Read every value below as a machine-learned estimate of what the stated method would give, not as a calculation or measurement. Some random noise has been added.

With ML-predicted r2SCAN, the film-substrate work of separation (including relaxation, with the impurity remaining on the surface where it is more stable) for Ta2C(01-12) (anti-CdI2 structure) covered first with 4.4 Ti atoms per square nanometre and then with Cr(110) (remark: not checked against measurements) is 4.0 J/m².
The ML-predicted r2SCAN data give the work of separation for the Ag(001)/SnO2(101) (rutile structure) stack with 4.3e14 atoms/cm² of Cl between the layers (remark: not checked against measurements) as 0.4 J/m².
The work of adhesion (energy per area to part the interface into relaxed surfaces, leaving the impurity where the energy is lower) that ML-predicted r2SCAN+rVV10 assigns to the Ta(110)/rock salt-type NaCl(001) boundary decorated with Cl at an areal density of 6.5 nm^-2 (remark: this method failed a lab check: a work of adhesion's change between two substrates) is 0.3 J/m2.
Density functional theory with ML-predicted r2SCAN+rVV10 puts the relaxed separation energy per unit area for the Rh(111)/CuAl2-type Ni2B(101) boundary decorated with 11.8 atoms/nm² of Cr (remark: this method has passed no lab check, and failed one on pairs that react) at about 5.0 J/m².
For a layer of Li(110) on a substrate of rock salt-type ZrN(001) with B at a dose of 4.8e14 cm^-2 sandwiched between them (remark: not checked against measurements), the work of separation after relaxation expected from ML-predicted r2SCAN is 1.92 J/m2.
Question: For the Cr(110)-on-bixbyite-type Y2O3(110) interface carrying 1/2 ML of N (remark: not checked against measurements), what is the film-substrate work of separation (including relaxation, with the impurity remaining on the surface where it is more stable) in ML-predicted r2SCAN? Answer: about 0.9 J/m2.
The ML-predicted r2SCAN data give the interfacial work of separation for V(110)/X1 oxyorthosilicate-type La2SiO5(-101) with F at a coverage of 0.58 ML between film and substrate (remark: not checked against measurements) as 0.67 J/m².
ML-predicted r2SCAN puts the impurity-modified work of separation for an interface holding 12.6 atoms/nm² of Mn between Pt(111) and PdCoO2(01-12) (delafossite structure) (remark: not checked against measurements) at 2.9 J/m².
Turning to the Pd(111)/Mo2C(101) (ζ-Fe2N structure) interface after the addition of 1.1e15 Mg atoms per square centimetre (remark: this method has passed no lab check, and failed one on pairs that react), the ML-predicted r2SCAN+rVV10 relaxed separation work amounts to about 3.26 J/m2.
